Machine-learning estimates, not calculations

Formula	System	Functional	Remark	Result
wurtzite GaN	C_N substitutional defect with P at a site normally held by Ga as its nearest neighbour	ML-predicted HSE06	-	binding energy for E_F pinned at the conduction band's bottom 1.37 eV
monoclinic HfO2	extra Li atom between lattice sites and Nb at a site normally held by Hf on neighbouring sites	ML-HSE06	shallow levels aren't counted	0/-1 charge-state transition energy above the VBM 5.6 eV